Surrogate-model predictions

crystal & symmetry & case & theory & migration barrier [eV] \\
\hline
HfO2 & P2_1/c & arsenic–vacancy pair moving on the hafnium sublattice, monoclinic, 3- charge state & ML-predicted r2SCAN & 3.8 \\